Machine-learning estimates, not calculations

Formula	Space group	System	Functional	Result
monoclinic ZrO$_2$	P2$_1$/c	Fe$_\text{Zr}$-As$_\text{O}$ associate	ML-HSE06	binding energy for As$_\text{O}^{••}$ + Fe$_\text{Zr}$′ -> (As$_\text{O}$-Fe$_\text{Zr}$)$^{•}$ (> 0 is attractive) 1.94 eV
zinc-blende ZnS	-	Cl$_\text{i}$-Ti$_\text{Zn}$ associate	surrogate HSE06	binding energy for Ti$_\text{Zn}^{×}$ + Cl$_\text{i}$′ -> (Ti$_\text{Zn}$-Cl$_\text{i}$)′ (> 0 is attractive) 0.57 eV
AlN (aluminum nitride)	-	As$_\text{Al}$-As$_\text{Al}$ associate	ML-HSE06	binding energy for As$_\text{Al}^{×}$ + As$_\text{Al}^{•}$ -> (As$_\text{Al}$-As$_\text{Al}$)$^{•}$ (> 0 is attractive) 0.65 eV
Si	-	Cr$_\text{i}$-Sb$_\text{Si}$ associate	ML-estimated HSE06	binding energy for neutral defects (> 0 is attractive) 0.08 eV
molybdenite (MoS$_2$)	P6$_3$/mmc	N$_\text{i}$-P$_\text{S}$ associate	surrogate HSE06	binding energy for neutral defects (> 0 is attractive) 1.94 eV
Cu2O	Pn-3m	vacancy of Cu next to interstitial N	estimated HSE06	binding energy for Va$_\text{Cu}^{×}$ + N$_\text{i}^{••}$ -> (Va$_\text{Cu}$-N$_\text{i}$)$^{••}$ (> 0 is attractive) 3.01 eV
bixbyite In2O3	Ia-3	Cl on O's site next to W on In's site	ML-HSE06	binding energy for Cl$_\text{O}^{•}$ + W$_\text{In}^{•••}$ + 2 e⁻ -> (Cl$_\text{O}$-W$_\text{In}$)$^{••}$ (> 0 is attractive) -0.73 eV
4H-SiC	-	N$_\text{i}$-Mg$_\text{Si}$ associate	estimated HSE06	binding energy for neutral defects (> 0 is attractive) 2.4 eV
theta-Al$_2$O$_3$	-	Be$_\text{i}$-Va$_\text{O}$ associate	ML-estimated HSE06	binding energy for Va$_\text{O}$′ + Be$_\text{i}^{×}$ -> (Va$_\text{O}$-Be$_\text{i}$)′ (> 0 is attractive) 0.8 eV
ZnO (zinc oxide)	-	N$_\text{i}$-K$_\text{i}$ associate	ML-estimated HSE06	binding energy for K$_\text{i}^{•}$ + N$_\text{i}$′ -> (K$_\text{i}$-N$_\text{i}$)$^{×}$ (> 0 is attractive) 1.02 eV
ZnTe (zinc telluride)	-	O$_\text{Te}$-F$_\text{Te}$ associate	surrogate HSE06	binding energy for F$_\text{Te}$′ + O$_\text{Te}^{×}$ -> (F$_\text{Te}$-O$_\text{Te}$)′ (> 0 is attractive) 0.41 eV
HfZrO$_4$ (hafnium zirconium oxide)	Pc	Sc$_\text{Hf}$-Fe$_\text{Hf}$ associate, an ordered alloy	estimated HSE06	binding energy for Fe$_\text{Hf}$′′′ + Sc$_\text{Hf}$′ -> (Fe$_\text{Hf}$-Sc$_\text{Hf}$)′′′′ (> 0 is attractive) -0.36 eV